Machine-learning estimates, not calculations

SrRuO3(100) on an Ag(111) substrate; estimated r²SCAN+rVV10; work of separation: 1.39 J/m²
P6/mmm HfB2(0001) on P21212 Pd7Se4(110); estimated r²SCAN+rVV10; work of separation: 4.5 J/m²